| Crystal | Space group | Theory | Atomization energy per atom [eV/atom] |
|---|---|---|---|
| Ta₂Y₂MgO₉ | Aea2, #41 | ML-r²SCAN | 7.10 |
| Ra6Ni2N | P21/c | ML-r²SCAN | 2.72 |